Estimates from a network trained on simulations (not simulated directly)

With ML-r2SCAN meta-GGA, we obtain for W2In4Ga3 (space group P-3m1) a Poisson's coefficient ν of 0.287. Calculations on PbNiFeTbO6 (space group P-1) with ML-r2SCAN+U shifted to the HSE06 gap yield a refractive index along the c axis at 589 nm of 2.43. With ML-r2SCAN meta-GGA, we obtain for V4Si (space group Pbcm) a Fermi-level spin polarization magnitude of 0.9 %. With ML-r2SCAN+rVV10, we obtain for (NH4)2HgCl4·H2O (space group Pbam) an estimated dE_g^dir/d ln V of -0.13 eV.